Estimates for ideal, clean interfaces

Immm Nb3B4(001) on a Fm-3m RbCl(100) substrate was studied in ML-estimated r2SCAN+rVV10 (remark: this method failed a lab check: work of separation), where its work of separation equals 0.4 J/m².

C2/m TiO(001) on a P3_221 SiO2(10-10) substrate was studied in ML-estimated r2SCAN+rVV10 (remark: this method failed a lab check: work of separation), where its work of separation equals 3.1 J/m².